Estimated by a model fitted to DFT

| crystal | space group | system | functional | remark | result |
|---|---|---|---|---|---|
| orthorhombic disilicon dinitride oxide | Cmc2₁, #36 | lanthanum-nitrogen pair (La_{Si}–N_{O}) | ML-predicted HSE06 hybrid DFT | shallow levels aren't counted | transition level above valence band (+3/+2) 0.38 eV |
| monoclinic hafnium oxide | P2₁/c, #14 | titanium-chromium pair (Ti_{Hf}–Crᵢ) | estimated HSE06 hybrid DFT | shallow levels aren't counted | transition level above valence band (+1/0) 3.31 eV |
| monoclinic ordered Hf₀.₅Zr₀.₅O₂ | Pc, #7 | beryllium-sodium pair (Be_{Zr}–Na_{Hf}), alloy in an ordered configuration | ML-HSE06 hybrid DFT | shallow levels aren't counted | transition level above valence band (-1/-2) 1.64 eV |
| alpha-alumina | R3̄c, #167 | scandium-carbon pair (Sc_{Al}–Cᵢ) | surrogate HSE06 hybrid DFT | shallow levels aren't counted | transition level above valence band (+4/+2) 2.06 eV |
| BN | F-43m | K on B's site next to Ta on B's site | ML-HSE06 hybrid DFT | shallow levels aren't counted | transition level above valence band (+2/+1) 1.04 eV |
| β-silicon nitride | - | arsenic-zirconium pair (As_{N}–Zr_{Si}) | surrogate HSE06 hybrid DFT | shallow levels aren't counted | transition level above valence band (+3/+2) 0.52 eV |
| 3C-SiC | F-43m | Nb on C's site next to interstitial vanadium (V, which isn't a vacancy) | surrogate HSE06 hybrid DFT | shallow levels aren't counted | transition level above valence band (+3/+2) 0.71 eV |
| 2H-WSe2 | P63/mmc | O on Se's site next to interstitial Co | ML-HSE06 hybrid DFT | shallow levels aren't counted | transition level above valence band (+1/0) 1.31 eV |